SbI₃ homobilayer; ML-r²SCAN+rVV10 (remark: this method failed a lab check); work of separation 0.19 J/m²
Ag2 O12 V3 Y1 Zn2(103) surface (I4₁/acd, #142), from the bulk band edges; ML-HSE06; ionization potential 7.2 eV
Tl2PaNpO6 (I4/mmm); ML-r²SCAN; mean electron mass 12 electron masses
As1 Er1 O4(001) surface (I4₁/amd, #141), from the bulk band edges; ML-HSE06 (remark: 4f levels left out); ionization potential 8.9 eV
amorphous Si80Mg11Y9 oxynitride with 20% N; ML-r²SCAN (remark: a learned potential made the glass); formation energy -2.6 eV/atom
amorphous HfSiO₄/Os₃Sr interface, interfacial oxygen 4.5 nm⁻²; ML-r²SCAN (remark: a learned potential made the glass); unrelaxed work of separation 1.7 J/m²
N2 S3 Sc4 (C2/m, #12); ML-r²SCAN; shear modulus 57 GPa
amorphous La–Hf–Zr–O–N (21.3 at.% La, 12.9 at.% Hf, 7.5 at.% Zr, 29.1 at.% O and 29.1 at.% N); ML-r²SCAN+rVV10 (remark: a learned potential made the glass); density 7.0 g/cm³
amorphous Hf₀.₈Al₀.₂O₁.₃₈N₀.₃₅ deposited on GaN; ML-r²SCAN with hybrid band edges (remark: a learned potential made the glass; this method failed a lab check); electron barrier 1.4 eV
Ba2 Co9(0001) surface (P3̄1m, #162); ML-r²SCAN; surface energy 0.4 J/m²
amorphous HfO₂/Hf₃Tl interface; ML-r²SCAN (remark: a learned potential made the glass; this method failed a lab check); effective work function 3.5 eV
Cd4 Ga2 S1 Se6 (P2₁/c, #14); ML-r²SCAN; energy of formation -0.7 eV per atom
MnH₂₄C₁₆N₈O₁₂ (P1̄, #2), neutral vacancy on the O sublattice (V_O), O-rich; ML-r²SCAN; defect formation energy 2.7 eV
Ba1 F6 Si1 (R3̄m, #166); ML-r²SCAN; bulk modulus 64 GPa
Er2ZnSi2 (P4/mbm); ML-r²SCAN; resistivity at 300 K 34 μΩ cm
Hf1 Mn3 N5 Sr1 (C2/c, #15), Sr vacancy (V_Sr) diffusion, ion charge: 2, path: the easiest; ML-HSE06 on a learned potential's paths; migration barrier 1.5 eV
Ga1 O32 Si16 (P2/m, #10); ML-r²SCAN (remark: without LO-TO splitting); top optical phonon 1274 cm⁻¹
Br6 Cs2 Sn1 (P4̄3m, #215); ML-r²SCAN+rVV10; hole mass 1.9 m_e
amorphous La–Si–O–N (31.1 at.% La, 10.4 at.% Si, 41 at.% O and 17.6 at.% N); an ML model of a learned potential; density 5.6 g/cm³
Ga3 Sn1 (Cmcm, #63); ML-r²SCAN; bulk modulus 55 GPa
Cu3 Li2 O7 Ti1(301) surface (P2₁, #4); ML-r²SCAN; ionization potential 5.7 eV
Pt2 Rh3 W3 (Pmmm, #47); ML-r²SCAN; bulk modulus 313 GPa
Ag1 Se2 (Pnnm, #58), neutral vacancy on the Se sublattice (V_Se), Se-rich; ML-r²SCAN+rVV10; defect formation energy 0.6 eV
Cs1 S1 Se1(010) surface (P2₁/c, #14), from the bulk band edges; ML-r²SCAN+rVV10; ionization potential 4.1 eV
Au2 Rh1 Y1(110) surface (I4̄m2, #119); ML-r²SCAN; work function 4.2 eV
Ag2 Ba1 Dy1 Na1 O6 Si1 (P1, #1); ML-HSE06 (remark: 4f levels left out); estimated band gap 2.9 eV
tetragonal Hf₂Ge (101)/orthorhombic CaZrO₃ (100) interface; ML-r²SCAN+rVV10 (remark: this method failed a lab check); work of separation 2.0 J/m²
Ho2Si4O11 (C2/c), interstitial Si, in the growth that favours it most; ML-r²SCAN with HSE06 band edges (remark: further charges may be stable); formation energy with Fermi level in mid gap 3.5 eV
Rb3Sc2GaF12 (P-1); ML-r²SCAN; static permittivity 8
In0.375Ga0.625As0.6875Sb0.3125/GaAs0.5625Sb0.4375 on ZnSe(001); ML-HSE06 with spin–orbit coupling (remark: this method failed a lab check); hole barrier from the first layer into the second 0.0 eV
As2 Br9 Cl4 K3 Te3 (P1, #1); ML-HSE06; energy of formation -0.8 eV per atom
Y2Pd3H9 (P6/mmm); ML-r²SCAN; energy of formation -0.4 eV per atom